Machine-learning estimates, not calculations

| compound | space group | case | theory | remark | result |
|---|---|---|---|---|---|
| monoclinic O<sub>2</sub>Zr | P2<sub>1</sub>/c | complex of substitutional La on the Zr site and substitutional Be on the Zr site (La<sub>Zr</sub>–Be<sub>Zr</sub>) | surrogate HSE06 | - | binding energy (positive if they attract) (between neutral defects) 1.79 eV |
| wurtzite AlN | P63mc | As on N's site next to Fe on Al's site | ML-predicted HSE06 | - | binding energy (positive if they attract) (As_N(+3) + Fe_Al(+1) → As_N–Fe_Al(+4)) 0.92 eV |
| beta-Ga<sub>2</sub>O<sub>3</sub> | - | complex of substitutional Si on the Ga site and substitutional Ca on the Ga site (Si<sub>Ga</sub>–Ca<sub>Ga</sub>) | ML-estimated HSE06 | - | binding energy (positive if they attract) (Ca_Ga(0) + Si_Ga(+1) → Ca_Ga–Si_Ga(+1)) 0.33 eV |
| 4H-CSi | - | complex of the H interstitial and the Fe interstitial (H<sub>i</sub>–Fe<sub>i</sub>) | ML-estimated HSE06 | - | binding energy (positive if they attract) (Fermi level at the valence band's top) -0.34 eV |
| wurtzite ZnO | P63mc | interstitial Ni next to interstitial vanadium (V, which isn't a vacancy) | ML-estimated HSE06 | shallow levels aren't counted | transition level below conduction band (+4/+3) 2.04 eV |
| N<sub>2</sub>OSi<sub>2</sub> | Cmc2<sub>1</sub> | complex of the N vacancy and substitutional Y on the Si site (V<sub>N</sub>–Y<sub>Si</sub>) | estimated HSE06 | - | binding energy (positive if they attract) (between neutral defects) 4.58 eV |
| m-HfO<sub>2</sub> | - | complex of the N interstitial and substitutional Y on the Hf site (N<sub>i</sub>–Y<sub>Hf</sub>) | ML-estimated HSE06 | shallow levels aren't counted | transition level above valence band (+1/0) 2.21 eV |
| beta-Si3N4 | P63/m | Sc on Si's site next to a vacancy of Si | ML-HSE06 | - | binding energy (positive if they attract) (Sc_Si(-1) + v_Si(-4) → Sc_Si–v_Si(-5)) -1.27 eV |
| MgO | - | complex of the H interstitial and substitutional Cl on the O site (H<sub>i</sub>–Cl<sub>O</sub>) | ML-predicted HSE06 | shallow levels aren't counted | transition level above valence band (+2/0) 4.4 eV |
| GaInO<sub>4</sub>Zn | P2/m | complex of substitutional Sn on the In site and substitutional Lu on the Ga site (Sn<sub>In</sub>–Lu<sub>Ga</sub>), an ordered alloy | ML-HSE06 | - | binding energy (positive if they attract) (Lu_Ga(0) + Sn_In(+1) → Lu_Ga–Sn_In(+1)) 0.03 eV |
| zinc-blende AlAs | F-43m | F on As's site next to a vacancy of Al | ML-predicted HSE06 | - | binding energy (positive if they attract) (F_As(+1) + v_Al(-1) → F_As–v_Al(0)) 2.68 eV |
| alpha-quartz O<sub>2</sub>Si | P3<sub>2</sub>21 | complex of the Cu interstitial and substitutional B on the Si site (Cu<sub>i</sub>–B<sub>Si</sub>) | ML-HSE06 | - | binding energy (positive if they attract) (B_Si(-1) + Cu_i(-1) → B_Si–Cu_i(-2)) -0.35 eV |
| HfZrO4 | Pc | Sc on Hf's site next to Y on Hf's site, an ordered alloy | ML-HSE06 | - | binding energy (positive if they attract) (between neutral defects) 0.9 eV |
| In2O3 | Ia-3 | Fe migration by the interstitial mechanism, bixbyite, charge +1 | ML-r2SCAN | - | migration barrier 0.72 eV |
| argutite (GeO<sub>2</sub>) | - | complex of substitutional In on the Ge site and substitutional Al on the Ge site (In<sub>Ge</sub>–Al<sub>Ge</sub>) | ML-HSE06 | - | binding energy (positive if they attract) (Fermi level at the conduction band's bottom) -0.41 eV |
| Si | - | complex of the vanadium interstitial and the F interstitial | ML-predicted HSE06 | - | binding energy (positive if they attract) (F_i(+1) + vanadium_i(+1) → F_i–vanadium_i(+2)) 0.42 eV |